trigonal NaLiPbF6 (#163) by ML-r²SCAN and HSE06 -> electronic part of the relative permittivity (ε_el) 2.11
monoclinic PbZn31O16S16 (#5) by ML-r2SCAN meta-GGA -> high-frequency dielectric constant ε_∞ (r2SCAN) 5.31
Nb3N5 (Cmcm) by ML-r2SCAN meta-GGA -> electronic part of the relative permittivity (ε_el) 10.6
monoclinic FeRuO4 (#13) by ML-HSE06, on the structure from r²SCAN+U -> electronic part of the relative permittivity (ε_el) 9.0
PbFeNpO6 (P-31c) by ML-PBEsol+U -> electronic part of the relative permittivity (ε_el) 6.99
monoclinic WAs2F3 (#11) by ML-r²SCAN and r²SCAN+rVV10 -> electronic part of the relative permittivity (ε_el) 6.23
monoclinic LiTl2TaS4 (#5) by ML-r²SCAN and r²SCAN+rVV10 -> electronic part of the relative permittivity (ε_el) 6.00
orthorhombic Ca2CoAs2 (#72) by ML-r²SCAN and r²SCAN+rVV10 -> electronic part of the relative permittivity (ε_el) 10.8
Ba2Sc2O5 (P4/mmm) by ML-HSE06 hybrid DFT -> electronic part of the relative permittivity (ε_el) 3.92
monoclinic BaTeO3 (#11) by ML-HSE06 hybrid DFT -> electronic part of the relative permittivity (ε_el) 3.52
monoclinic Sr2GeSe4 (#14) by ML-r²SCAN and r²SCAN+rVV10 -> electronic part of the relative permittivity (ε_el) 5.75
orthorhombic Ra5Si2N6 (#19) by ML-r2SCAN meta-GGA -> high-frequency dielectric constant ε_∞ (r2SCAN) 6.02
rhombohedral RbSbO3 (#148) by ML-r²SCANh -> electronic part of the relative permittivity (ε_el) 2.94
monoclinic Hf2Ti4Sb6O21 (#12) by ML-HSE06 hybrid DFT -> electronic part of the relative permittivity (ε_el) 4.94
orthorhombic AlNiF5 (#65) by ML-r²SCAN0 -> electronic part of the relative permittivity (ε_el) 2.06
orthorhombic AgW2V3O14 (#60) by ML-r2SCAN meta-GGA -> high-frequency dielectric constant ε_∞ (r2SCAN) 5.03